* junction between K₀.₅Na₀.₅Ta₀.₅Nb₀.₅O₃ and Ba₀.₅Ca₀.₅Sn₀.₇₅Ti₀.₂₅O₃ (substrate: SrZrO₃(001)): an ML model of a dielectric-dependent hybrid + SOC (remark: this method failed a lab check) valence band offset ΔE_v (positive if lower in the second layer) 0.55 eV